Calculated results with some random noise added

Hf on Zr's site next to N on O's site in monoclinic ZrO2 in P21/c was studied in approximate HSE (remark: Hf_Zr–N_O(+5) may not be converged), where its charge-state transition level (+5/+4) under the CBM equals 4.44 eV.
Within approximate HSE, the F_O-S_O complex in m-HfO2 (remark: a level of F_O–S_O may be missing) is found to have a pairing energy for neutral pair from neutral constituents (isolated defects minus complex) of 0.29 eV.
Within approximate HSE, the F_O-Y_Hf complex in ZrHfO4 in Pc, No. 7 (an ordered alloy) (remark: the host may rearrange around Y_Hf(+1)) is found to have a pairing energy for Fermi level at the host's own trapped hole's level (isolated defects minus complex) of 0.04 eV.
Within approximate HSE, C on O's site next to a vacancy of O in bixbyite In2O3 in Ia-3 is found to have a pairing energy for C_O•• + Vac_O• + 3 e⁻ ⇌ (C_O–Vac_O)× (isolated defects minus complex) of 1.97 eV.